Machine-learning estimates, not calculations

{"compound": "monoclinic HfO2", "system": "Nb on Hf's site next to Nb on Hf's site", "method": "ML-HSE06", "complex binding energy for total charge -2 [eV]": -0.09}